# Properties predicted by machine learning

ML-r2SCAN+rVV10 run on AgCd2BO4 (space group Pmn2_1) finished: magnetic moment = 0.00 μB per atom
ML-r²SCAN run on Y6O7 (space group P2_1/m), neutral missing O atom (VO), under oxygen-rich conditions finished: unrelaxed formation energy = 7 eV